Formula  Space group  Method  Plasma frequency [eV]
Ge2Au5Ga  Pmna, #53  ML-r²SCAN  5.1